Approximate values from a learned model for real and hypothetical materials (not calculations)

Calculations on triclinic Cl2F2MgRb2 (No. 2) with ML-DFT-r2SCAN yield a clamped-ion permittivity ε∞ computed with the r2SCAN functional of 2.3. With ML-DFT-r2SCAN, we obtain for pyrochlore O7Tb2Zr2 an optical permittivity ε_opt of 4.4. With ML-DFT-r2SCAN, we obtain for triclinic GaLiS5Zn3 (No. 1) an optical permittivity ε_opt of 5.1. With ML-r2SCAN and r2SCAN+rVV10, we obtain for LaCuMgSe3 (P21/m) an optical permittivity ε_opt of 7.6. With ML-r2SCANh, we obtain for tetragonal bismuth orthoniobate (No. 141) an optical permittivity ε_opt of 4.7. Calculations on orthorhombic AsCdLuTe (No. 62) with ML-DFT-r2SCAN yield a clamped-ion permittivity ε∞ computed with the r2SCAN functional of 11. With ML-DFT-HSE06, we obtain for monoclinic barium chromate(VI) (No. 11) an optical permittivity ε_opt of 3.2. With ML-DFT-r2SCAN, we obtain for hexagonal AuGaO5Zn2 (No. 194) an optical permittivity ε_opt of 5.0. With ML-DFT-r2SCAN, we obtain for rhombohedral Ga2O7Sb2Sr (No. 155) an optical permittivity ε_opt of 3.4. With ML-DFT-HSE06, we obtain for Mg4TiN4 (P-1) an optical permittivity ε_opt of 5.2. Calculations on In5O5Br (Pmn21) with ML-DFT-r2SCAN yield a clamped-ion permittivity ε∞ computed with the r2SCAN functional of 5.8. With ML-r2SCAN+U, we obtain for monoclinic magnesium ditantalate (No. 12) an optical permittivity ε_opt of 3.9. Calculations on orthorhombic H5OsSc (No. 63) with ML-DFT-HSE06 yield an optical permittivity ε_opt of 7.5. Calculations on La2CCl2 (P-3m1) with ML-DFT-HSE06 yield an optical permittivity ε_opt of 6.2. Calculations on SbB3Se6 (P-1) with ML-DFT-HSE06 yield an optical permittivity ε_opt of 6.2. Calculations on orthorhombic vanadium(III) orthophosphate (No. 60) with ML-DFT-HSE06 yield an optical permittivity ε_opt of 3.5. Calculations on orthorhombic strontium orthoborate (No. 58) with ML-DFT-r2SCAN yield a clamped-ion permittivity ε∞ computed with the r2SCAN functional of 2.8. Calculations on triclinic Mg8S5Te6Y2 (No. 2) with ML-DFT-HSE06 yield an optical permittivity ε_opt of 6.2. Calculations on cubic Be3Mn4O12SZr3 (No. 218) with ML-DFT-HSE06 yield an optical permittivity ε_opt of 3.5. Calculations on SrMg2Br6 (P-31m) with ML-DFT-r2SCAN yield an optical permittivity ε_opt of 3.1. With ML-r2SCAN and r2SCAN+rVV10, we obtain for monoclinic AsSbSr2Zn (No. 11) an optical permittivity ε_opt of 9. With ML-r2SCANh, we obtain for Sr2GaTaO6 (I4/m) an optical permittivity ε_opt of 4.0. With ML-r2SCAN and r2SCAN+rVV10, we obtain for monoclinic Ba2InSe5 (No. 8) an optical permittivity ε_opt of 6.7. With ML-DFT-HSE06, we obtain for monoclinic C5A3 (No. 14) an optical permittivity ε_opt of 2.7. With ML-r2SCAN and r2SCAN+rVV10, we obtain for triclinic Al2Cu2S5Sb2Zn2 (No. 2) an optical permittivity ε_opt of 8. With ML-DFT-r2SCAN, we obtain for monoclinic lanthanum orthovanadate an optical permittivity ε_opt of 4.2. Calculations on Ba2ZnWO6 (Fm-3m) with ML-DFT-HSE06 yield an optical permittivity ε_opt of 4.3. With ML-DFT-r2SCAN, we obtain for tetragonal AsB2P (No. 115) an optical permittivity ε_opt of 9. Calculations on monoclinic CaS4SnSr2 (No. 12) with ML-r2SCAN and r2SCAN+rVV10 yield an optical permittivity ε_opt of 5.8. With ML-DFT-r2SCAN, we obtain for Ca2Ag3RuO6 (C2/m) an optical permittivity ε_opt of 6.5. With ML-DFT-r2SCAN, we obtain for BiP3O9 (P21/c) a clamped-ion permittivity ε∞ computed with the r2SCAN functional of 3.0. Calculations on rhombohedral AgNbO6RuZn (No. 146) with ML-DFT-HSE06 yield an optical permittivity ε_opt of 6.6.